Values estimated by a neural network (not calculations):

When (Na,Sn)O<sub>x</sub>-inserted amorphous SiO<sub>2</sub>/HfO<sub>2</sub> (inserted cations: 75% Na, 25% Sn) is calculated with ML-r2SCAN (remark: a learned potential made the glass; this method failed a lab check; the HfO2 is largely crystalline), the ΔVt is -1.262 V.

When (Al,P)O<sub>x</sub>-inserted amorphous SiO<sub>2</sub>/HfO<sub>2</sub> (inserted cations: 50% Al, 50% P) is calculated with ML-r2SCAN (remark: a learned potential made the glass; this method failed a lab check; the HfO2 is largely crystalline), the ΔVt is -0.103 V.

When (Dy,Bi)O<sub>x</sub>-inserted amorphous SiO<sub>2</sub>/HfO<sub>2</sub> (inserted cations: 75% Dy, 25% Bi) is calculated with ML-r2SCAN (remark: a learned potential made the glass; this method failed a lab check; the HfO2 is largely crystalline), the ΔVt is -0.522 V.

We ran ML-r2SCAN on (Ti,Gd)O<sub>x</sub>-inserted amorphous SiO<sub>2</sub>/HfO<sub>2</sub> (inserted cations: 75% Ti, 25% Gd) (remark: a learned potential made the glass; this method failed a lab check; the HfO2 is largely crystalline) and found that its ΔVt is -0.142 V.

We ran ML-r2SCAN on (Nb,Ag)O<sub>x</sub>-inserted amorphous SiO<sub>2</sub>/HfO<sub>2</sub> (inserted cations: 75% Nb, 25% Ag) (remark: a learned potential made the glass; this method failed a lab check; the HfO2 is largely crystalline) and found that its ΔVt is -0.443 V.

When (V,Sr)O<sub>x</sub>-inserted amorphous SiO<sub>2</sub>/HfO<sub>2</sub> (inserted cations: 75% V, 25% Sr) is calculated with ML-r2SCAN (remark: a learned potential made the glass; this method failed a lab check; the HfO2 is largely crystalline), the ΔVt is -0.470 V.

When (Ba,Bi)O<sub>x</sub>-inserted amorphous SiO<sub>2</sub>/HfO<sub>2</sub> (inserted cations: 75% Ba, 25% Bi) is calculated with ML-r2SCAN (remark: a learned potential made the glass; this method failed a lab check; the HfO2 is largely crystalline), the ΔVt is -1.297 V.

When (Pa,Ge)O<sub>x</sub>-inserted amorphous SiO<sub>2</sub>/HfO<sub>2</sub> (inserted cations: 75% Pa, 25% Ge) is calculated with ML-r2SCAN (remark: a learned potential made the glass; this method failed a lab check; the HfO2 is largely crystalline), the ΔVt is -0.207 V.

When amorphous SiO2/HfO2 with an oxide layer of 50% Ag and 50% Gd, at 10.9×10¹⁴ cations/cm² is calculated with ML-r2SCAN (remark: a learned potential made the glass; this method failed a lab check; the HfO2 is largely crystalline), the ΔVt is -0.844 V.

When (Al,Bi)O<sub>x</sub>-inserted amorphous SiO<sub>2</sub>/HfO<sub>2</sub> (inserted cations: 50% Al, 50% Bi) is calculated with ML-r2SCAN (remark: a learned potential made the glass; this method failed a lab check; the HfO2 is largely crystalline), the ΔVt is -0.355 V.

We ran ML-r2SCAN on amorphous SiO2/HfO2 with an oxide layer of Tb (remark: a learned potential made the glass; this method failed a lab check; the HfO2 is largely crystalline) and found that its ΔVt is -0.410 V.

We ran ML-r2SCAN on (Ba,Rb)O<sub>x</sub>-inserted amorphous SiO<sub>2</sub>/HfO<sub>2</sub> (inserted cations: 75% Ba, 25% Rb) (remark: a learned potential made the glass; this method failed a lab check; the HfO2 is largely crystalline) and found that its ΔVt is -1.555 V.

When (Po,Mg)O<sub>x</sub>-inserted amorphous SiO<sub>2</sub>/HfO<sub>2</sub> (inserted cations: 50% Po, 50% Mg) is calculated with ML-r2SCAN (remark: a learned potential made the glass; this method failed a lab check; the HfO2 is largely crystalline), the ΔVt is -0.708 V.

We ran ML-r2SCAN on amorphous SiO2/HfO2 with an oxide layer of 50% Na and 50% Y (remark: a learned potential made the glass; this method failed a lab check; the HfO2 is largely crystalline) and found that its ΔVt is -1.096 V.

When (Rb,La)O<sub>x</sub>-inserted amorphous SiO<sub>2</sub>/HfO<sub>2</sub> (inserted cations: 75% Rb, 25% La) is calculated with ML-r2SCAN (remark: a learned potential made the glass; this method failed a lab check; the HfO2 is largely crystalline), the ΔVt is -1.813 V.

When (Pb,P)O<sub>x</sub>-inserted amorphous SiO<sub>2</sub>/HfO<sub>2</sub> (inserted cations: 75% Pb, 25% P) is calculated with ML-r2SCAN (remark: a learned potential made the glass; this method failed a lab check; the HfO2 is largely crystalline), the ΔVt is -0.856 V.

When amorphous SiO2/HfO2 with an oxide layer of 75% La and 25% W is calculated with ML-r2SCAN (remark: a learned potential made the glass; this method failed a lab check; the HfO2 is largely crystalline), the ΔVt is -0.503 V.

When (Th,Mg)O<sub>x</sub>-inserted amorphous SiO<sub>2</sub>/HfO<sub>2</sub> (inserted cations: 75% Th, 25% Mg) is calculated with ML-r2SCAN (remark: a learned potential made the glass; this method failed a lab check; the HfO2 is largely crystalline), the ΔVt is -0.387 V.

When an amorphous SiO<sub>2</sub>/HfO<sub>2</sub> gate stack with SeO_x dipole layer is calculated with ML-r2SCAN (remark: a learned potential made the glass; this method failed a lab check; the HfO2 is largely crystalline), the ΔVt is -0.820 V.

We ran ML-r2SCAN on (B,Al)O<sub>x</sub>-inserted amorphous SiO<sub>2</sub>/HfO<sub>2</sub> (inserted cations: 75% B, 25% Al) (remark: a learned potential made the glass; this method failed a lab check; the HfO2 is largely crystalline) and found that its ΔVt is -0.107 V.

We ran ML-r2SCAN on (Al,Mo)O<sub>x</sub>-inserted amorphous SiO<sub>2</sub>/HfO<sub>2</sub> (inserted cations: 75% Al, 25% Mo) (remark: a learned potential made the glass; this method failed a lab check; the HfO2 is largely crystalline) and found that its ΔVt is 0.130 V.

We ran ML-r2SCAN on (In,Eu)O<sub>x</sub>-inserted amorphous SiO<sub>2</sub>/HfO<sub>2</sub> (inserted cations: 75% In, 25% Eu) (remark: a learned potential made the glass; this method failed a lab check; the HfO2 is largely crystalline) and found that its ΔVt is -0.225 V.

When (Ce,Ca)O<sub>x</sub>-inserted amorphous SiO<sub>2</sub>/HfO<sub>2</sub> (inserted cations: 50% Ce, 50% Ca) is calculated with ML-r2SCAN (remark: a learned potential made the glass; this method failed a lab check; the HfO2 is largely crystalline), the ΔVt is -0.633 V.

When (Po,Al)O<sub>x</sub>-inserted amorphous SiO<sub>2</sub>/HfO<sub>2</sub> (inserted cations: 75% Po, 25% Al) is calculated with ML-r2SCAN (remark: a learned potential made the glass; this method failed a lab check; the HfO2 is largely crystalline), the ΔVt is -0.754 V.